Estimates, from a fitted model

# ML-estimated band gap [eV]; ML-estimated total thermal conductivity [W/(m K)]
Ca(SbO2)2: 3.29 2.36
GaV(WO4)2: 1.06 3.21
Hg0.25Sb8Pb4.75S17: 1.52 0.75
Na2CdGeS4: 2.93 1.52
K0.4Na0.6S: 2.22 1.11
HSeN: 2.47 2.46
YSeBr: 3.09 2.79
Zr2Ni(PO5)2: 4.56 3.76
Sr3InSe0.1S3.9Cl: 3.32 1.07
CaV0.5W0.5O3: 0.78 3.27
Al1.16Sc0.84O3: 6.25 9.0
K2CuBi: 1.03 1.24
C18H41.5Al0.5Bi2I9N3: 1.65 1.58
SbTeBr: 1.35 1.04
Sr0.9Ba2.1Ta2S8: 1.71 0.64
La2NbAgN4: 1.71 3.31
CuCoGeS4: 1.11 2.40
Tl2PtS2: 0.89 1.37
MoSeO3: 2.22 2.86
K0.85Rb0.15BS2: 3.40 1.63
KSr2Nb3O10 (P4/mmm): 3.33 1.90
EuHoCuS3: 1.92 1.39
LiTa0.94Bi0.06V2O8: 2.56 2.60
La3Al5O12 garnet: 5.80 8.3